{"compound": "Y21Zr5Te27As7", "space_group": "Pm-3m", "method": "ML-r2SCAN+rVV10", "bulk modulus [GPa]": 62}
{"compound": "BaPdPtSn2", "space_group": "P4/nmm, #129", "method": "ML-DFT-r2SCAN", "bulk modulus [GPa]": 83}
{"compound": "Rh4AuPd", "space_group": "F-43m, #216", "method": "ML-DFT-r2SCAN", "bulk modulus [GPa]": 228}
{"compound": "Ti3NiZn2", "space_group": "P4mm, #99", "method": "ML-r2SCAN+rVV10", "bulk modulus [GPa]": 138}
{"compound": "ordered Ba0.5Sr0.5Cu2SnS4", "space_group": "Cm, #8", "method": "ML-r2SCAN+rVV10", "bulk modulus [GPa]": 56}
{"compound": "Li3Ni2F7", "space_group": "Cmmm, #65", "method": "ML-r2SCAN+U", "bulk modulus [GPa]": 80}
{"compound": "Tb2SiB3Pt4", "space_group": "Cmm2", "method": "ML-DFT-r2SCAN", "bulk modulus [GPa]": 189}
{"compound": "Ti2Cr3Ge", "space_group": "P6_3/mmc, #194", "method": "ML-DFT-r2SCAN", "bulk modulus [GPa]": 165}
{"compound": "SrDyC4", "space_group": "I4_1/amd, #141", "method": "ML-DFT-r2SCAN", "bulk modulus [GPa]": 86}
{"compound": "Ti6InFe22Ir40", "space_group": "P-6, #174", "method": "ML-DFT-r2SCAN", "bulk modulus [GPa]": 263}
{"compound": "KNi2In9", "space_group": "P6/mmm, #191", "method": "ML-DFT-r2SCAN", "bulk modulus [GPa]": 51.9}
{"compound": "SnBiSbO", "space_group": "R3m, #160", "method": "ML-r2SCAN+rVV10", "bulk modulus [GPa]": 35.2}